Q: What does ML-r²SCAN+rVV10 give for amorphous 52.7In2O3·26ZnO·21.4SnO2 (remark: a learned potential made the glass)?
A: The formation energy is -1.74 eV/atom.

Q: What does ML-r²SCAN+rVV10 give for amorphous Ti90Hf10 oxynitride with 51% N (remark: a learned potential made the glass)?
A: The formation energy is -2.35 eV/atom.

Task: estimate the ML-r²SCAN+rVV10 result for amorphous 39.9In2O3·29.4GeO2·19.6HfO2·11.2SnO2 (remark: a learned potential made the glass).
Answer: formation energy -2.07 eV/atom

Q: What does ML-r²SCAN+rVV10 give for amorphous Sr24Zr21Te55 (remark: a learned potential made the glass)?
A: The formation energy is -1.02 eV/atom.

Task: estimate the ML-r²SCAN+rVV10 result for amorphous Si5C58H37 (mass density 1.977 g cm⁻³) (remark: a learned potential made the glass).
Answer: formation energy 0.21 eV/atom

Task: estimate the ML-r²SCAN+rVV10 result for amorphous Hf0.84Zr0.16O0.979N0.68 (remark: a learned potential made the glass).
Answer: formation energy -2.86 eV/atom

Q: What does ML-r²SCAN+rVV10 give for amorphous 38.9Al2O3·52.8SiO2·8.3MgO (remark: a learned potential made the glass)?
A: The formation energy is -3.08 eV/atom.

Task: estimate the ML-r²SCAN+rVV10 result for amorphous Sn37Ge32Zn23Zr8 oxide (remark: a learned potential made the glass).
Answer: formation energy -1.86 eV/atom

Q: What does ML-r²SCAN+rVV10 give for amorphous 60TeO2·11.1In2O3·14.4ZnO·14.4ZrO2 (remark: a learned potential made the glass)?
A: The formation energy is -1.68 eV/atom.

Task: estimate the ML-r²SCAN+rVV10 result for amorphous 54TeO2·44TiO2·2ZrO2 (remark: a learned potential made the glass).
Answer: formation energy -2.09 eV/atom

Task: estimate the ML-r²SCAN+rVV10 result for amorphous 96Bi2O3·4Y2O3 (remark: a learned potential made the glass).
Answer: formation energy -1.36 eV/atom

Q: What does ML-r²SCAN+rVV10 give for amorphous 73.4HfO2·20.2MgO·6.4Al2O3 (remark: a learned potential made the glass)?
A: The formation energy is -3.57 eV/atom.